Calculated results with some random noise added

## TaN (tantalum nitride) in P-6m2, no. 187, vacancy-mediated Pd diffusion on the Ta sublattice, WC-type
approximate DFT (r2SCAN) results
E_m in the (0 0 1) plane: 2.49 eV

## ZnSe (zinc selenide) in F-43m, no. 216, Pd hopping between interstitial positions, zinc-blende, charge state 0
approximate DFT (r2SCAN) results
remark: The lowest form's or the saddle's largest moves, in the smaller cell and then in HSE06, add up to over 0.8 Å, so HSE06's value is less sure
3D migration barrier: 0.44 eV

## BeO (beryllium oxide) in P63mc, no. 186, vacancy-mediated Cu diffusion on the Be sublattice, wurtzite, charge state -2, unpaired electrons: 1
approximate DFT (r2SCAN) results
E_m in the (0 0 1) plane: 1.91 eV

## CaF2 (calcium fluoride) in Fm-3m, no. 225, vacancy-mediated Sn diffusion on the Ca sublattice, fluorite-type, charge state 0
approximate DFT (r2SCAN) results
3D migration barrier: 1.61 eV